| Formula | Space group | System | Functional | Workfunction [eV] |
|---|---|---|---|---|
| RuSbO4 | I41md | (110) surface | ML-r2SCAN+rVV10 | 6.05 |